Estimates, from a fitted model

ML-estimated cell parameter c [nm]:
KAlSi2Se6 [I41/a]: 1.155
TbSiMn4 [P6/mmm]: 0.530
Fe2Ba3SO9 [No. 194]: 1.387
Cs0.75Li0.25YTe3O8 [No. 148]: 1.567
CdNa2Si [No. 194]: 1.087
Pr7Ni3.03Ge4.97In6 [P6/m]: 0.505
Zn0.1Fe0.9Ag2SiSe4 [I-42m]: 1.060
NdFe2IO4 [P4/mmm]: 1.058
SrHf0.84Mn0.16O3 [No. 99]: 0.809
Sr3Si2O7 [No. 139]: 1.707
NaCaAs [P-62m]: 0.4629
Pr5Si6Fe4Ir5Pt12 [No. 123]: 0.551
BaCo0.9Zn0.1Se2 [No. 129]: 0.972
MnLa2BaS6 [No. 148]: 1.322
BaNi2As0.16P1.84 [No. 139]: 1.291
MgLi2F4 [No. 148]: 0.982